Properties predicted by machine learning:

Task: estimate the ML-HSE06 + SOC result for the GaSb0.3125As0.6875/GaSb heterojunction on a (001) InP substrate (remark: this method failed a lab check).
Answer: hole barrier from the first layer into the second -0.48 eV

Task: estimate the ML-HSE06 + SOC result for the In0.6875Ga0.3125Sb0.75P0.25/In0.375Al0.5625Ga0.0625As heterojunction on a (001) InP substrate (remark: this method failed a lab check).
Answer: hole barrier from the first layer into the second 1.02 eV